1. amorphous Sb36As15Te49: ML-r²SCAN with HSE06's shift (remark: a learned potential made the glass; this method failed a lab check) predicted Tauc gap 0.59 eV
2. CrAsMo2O8 (I-4m2): ML-r²SCAN+U effective hole mass 3.7 m_0
3. K12FeCo2Ru3O18 (Pma2): ML-r²SCAN+U effective hole mass 21.7 m_0
4. Zn$_5$AuOs$_4$ (P4/mmm, #123): ML-DFT (r2SCAN) bare plasma frequency ω$_{pl}$ 5.51 eV
5. AlGaAs (Al content 12.5%)/InGaP (In content 18.75%) heterostructure, pseudomorphic on GaAs(001): ML-HSE06+SOC (remark: this method failed a lab check) conduction band offset ΔE$_c$ (positive if lower in Al$_{0.125}$Ga$_{0.875}$As) 0.13 eV
6. single-layer MoSSe (Se side down)/Ga(010) interface: ML-r²SCAN+rVV10 unrelaxed work of separation W$_{sep}$ 0.38 J/m2
7. a-Si$_{27.2}$Y$_5$Al$_{3.5}$Ti$_{2.7}$O$_{40.1}$N$_{21.6}$: an ML model of a learned potential mass per unit volume 3.08 g cm⁻³
8. CuBC4N4 (P-43m): ML-DFT (r2SCAN) effective hole mass 7.5 m_0